Crystal; Symmetry; Method; Remark; Predicted band gap [eV]
Ti3V2Sc(SO4)6; R3; ML-HSE06 hybrid DFT; -; 1.5
radium lead cobalt fluoride (RaPbCoF6); P-31c; ML-HSE06 hybrid DFT; -; 5.0
Bi2CrSbS6; P21/m; ML-HSE06 hybrid DFT; -; 1.5
CsScBr4; P21/c; ML-HSE06 hybrid DFT; -; 4.6
MgSb2Se4; Cmc21; ML-HSE06 hybrid DFT; -; 1.3
Hf3PtN; Pnma; ML-HSE06 hybrid DFT; -; 0.0
B2GeSe4; C2/m; ML-HSE06 hybrid DFT; -; 1.0
K2Ni4MnO4(ClO4)(OH)8; P-1; ML-GW (G0W0 from HSE06); -; 2.8
terbium magnesium gold phosphide (TbMgAuP2); P3m1; ML-HSE06 hybrid DFT; 4f levels left out; 0.7
Hf25O30SeS19; I4; ML-HSE06 hybrid DFT; -; 2.6
cerium thorium oxide (CeTh3O8); Pm-3m; ML-DD-r2SCANH with spin-orbit coupling; -; 4.0
francium rubidium tin fluoride (FrRbSnF4); I4/mmm; ML-HSE06 hybrid DFT; -; 3.4
Ba11H12CuWN2O9P2; P-1; ML-HSE06 hybrid DFT; -; 1.9
Cd4Zn11Co2SnS18; P3m1; ML-HSE06 hybrid DFT; -; 1.5
K2TeOF4; Cmcm; ML-HSE06 hybrid DFT; -; 6.6
hafnium tungsten chloride (HfW3Cl10); C2/m; ML-HSE06 hybrid DFT; -; 3.7